Ca3GeP2N5 (space group Pnnm); ML-r2SCAN shifted to the HSE06 gap; estimated onset above band gap 0.224 eV
Cs2RbRhF6 (space group Fm-3m); ML-r2SCAN shifted to the HSE06 gap; estimated onset above band gap 1.724 eV
SnV2WO8 (space group Cmmm); ML-r2SCAN+U shifted to the HSE06 gap; estimated onset above band gap 0.389 eV
TbFe2O4I (space group P4/mmm); ML-r2SCAN shifted to the HSE06 gap (remark: 4f levels left out); estimated onset above band gap 0.325 eV
SrCa3Sn4O12 (space group Pm); ML-r2SCAN shifted to the HSE06 gap; estimated onset above band gap 0.362 eV
AgInCr4Se8 (space group F-43m); ML-r2SCAN+rVV10 shifted to the HSE06 gap; estimated onset above band gap 0.334 eV
Mo5PbO13 (space group R-3m); ML-r2SCAN+U shifted to the HSE06 gap; estimated onset above band gap 0.160 eV
Mg4Y6O13 (space group Amm2); ML-r2SCAN shifted to the HSE06 gap; estimated onset above band gap 0.799 eV